Estimates from a network trained on simulations:

Task: estimate the ML-r2SCAN with HSE06 band edges result for a nickel dopant on a lanthanum site in strontium lanthanum aluminum oxide (SrLa₂Al₂O₇) (space group I4/mmm) (in the growth limit that most favours this defect) (remark: further charges may be stable).
Answer: formation energy (EF = Eg/2) 1.84 eV

Task: estimate the ML model of the study of a defect (r2SCAN, against HSE06's band edges) result for a hydrogen interstitial in AsB₂P (space group Cmmm) (remark: further charges may be stable).
Answer: defect formation energy (DFE) with EF at the center of the band gap, under defect-favoring growth conditions 2.64 eV

Q: What does an ML model of the study of a defect (r2SCAN, against HSE06's band edges) give for a nitrogen dopant on a sulfur site in cubic AgIn₅S₈ (remark: further charges may be stable)?
A: The defect formation energy (DFE) with EF at the center of the band gap, under defect-favoring growth conditions is 3.15 eV.

Q: What does ML-r2SCAN with HSE06 band edges give for Mg on La's site in La3CuSiS7 (space group P63) (in the growth that favours it most) (remark: further charges may be stable)?
A: The formation energy (EF = Eg/2) is 0.90 eV.